Estimated by a model fitted to DFT

Task: estimate the surrogate HSE06 result for a complex of a N atom occupying an O site and a N_i interstitial in monoclinic HfO2.
Answer: binding energy of the 0 complex 1.54 eV